Estimates for ideal, clean interfaces

1. film of Bi2MoO6(100) on lithium fluoride (100): ML-estimated r²SCAN+rVV10 work of separation 0.47 J/m²
2. film of aluminum nitride (10-10) on Ag2BaGeS4(100): ML-estimated r²SCAN+rVV10 work of separation 0.68 J/m²
3. Pmn21 TaIrTe4(001) on Pm-3n Nb3Te(111): ML-estimated r²SCAN+rVV10 work of separation 1.67 J/m²
4. P63/mmc Tc(0001) on Pm-3m RbCaF3(100): ML-estimated r²SCAN+rVV10 (remark: this method failed a lab check: work of separation) work of separation 0.65 J/m²